Rough figures, taken from calculations and perturbed at random

Q: What does approximate HSE06 give for a defect pair of a nitrogen substitutional on oxygen and the oxygen vacancy (N_O–V_O) in monoclinic HfO2 (remark: the host may rearrange around N_O–v_O(+7); N_O–v_O(+7) may not be converged; the host may rearrange around N_O(+6); N_O(+6) may not be converged)?
A: The association energy (positive if bound) for Fermi level at the host's own trapped hole's level is -1.31 eV.

Task: estimate the approximate HSE06 result for a defect pair of a nitrogen substitutional on oxygen and a silicon substitutional on aluminum (N_O–Si_Al) in theta-Al2O3.
Answer: (2+/+) CTL above the VBM 0.39 eV

Q: What does approximate HSE06 give for a defect pair of a chlorine substitutional on oxygen and a fluorine substitutional on oxygen (Cl_O–F_O) in β-Ga2O3?
A: The association energy (positive if bound) for neutral pair from neutral constituents is -0.46 eV.

Q: What does approximate HSE06 give for S on N's site next to interstitial N in wurtzite AlN [P63mc]?
A: The (+/0) CTL above the VBM is 1.06 eV.